Output of a DFT surrogate for materials that may not exist (not simulated directly)

When Sr2TaSi3N7 (space group Cmc21) is calculated with ML-r²SCAN shifted to the HSE06 gap, the zero-frequency electronic refractive index is 2.16.

When C₆H₁₀Cl₂N₂ (space group P1̄, No. 2) is calculated with ML-r²SCAN+rVV10 shifted to the HSE06 gap, the zero-frequency electronic refractive index is 1.73.

When Mg2ZnP2 (space group P21/m) is calculated with ML-r²SCAN shifted to the HSE06 gap, the zero-frequency electronic refractive index is 3.05.

When Gd₂BeTiO₆ (space group P1, No. 1) is calculated with ML-r²SCAN shifted to the HSE06 gap, the zero-frequency electronic refractive index is 2.04.

When Fr₄LiBr₃F₆ (space group C2, No. 5) is calculated with ML-r²SCAN+rVV10 shifted to the HSE06 gap, the zero-frequency electronic refractive index is 1.67.

When Ra3La2WO9 (space group Immm) is calculated with ML-r²SCAN shifted to the HSE06 gap, the zero-frequency electronic refractive index is 2.06.

We ran ML-r²SCAN+rVV10 shifted to the HSE06 gap on Li₂PbPaBr₈ (space group P1̄, No. 2) and found that its zero-frequency electronic refractive index is 1.83.

When V₁₄Cr₇B₃Cl₂₄F₁₂ (space group Pc, No. 7) is calculated with ML-r²SCAN shifted to the HSE06 gap, the zero-frequency electronic refractive index is 1.97.

We ran ML-r²SCAN shifted to the HSE06 gap on La₄Fe₃IrSe₁₂ (space group P2₁/c, No. 14) and found that its zero-frequency electronic refractive index is 3.29.

When Ac8Se9S3 (space group Pa-3) is calculated with ML-r²SCAN+rVV10 shifted to the HSE06 gap, the zero-frequency electronic refractive index is 2.47.

We ran ML-r²SCAN+rVV10 shifted to the HSE06 gap on C₂₀Li₂₄F₆N₆O₂Si (space group P1̄, No. 2) and found that its zero-frequency electronic refractive index is 1.97.

We ran ML-r²SCAN shifted to the HSE06 gap on RbAuCl4 (space group C2/c) and found that its zero-frequency electronic refractive index is 1.89.